Properties predicted by machine learning for known or invented materials:

MgSc2HfSe6 (R3), Sc vacancy / ML-r2SCAN with HSE06 band edges (remark: further charges may be stable) / ε(0/1-) − Ev 0.36 eV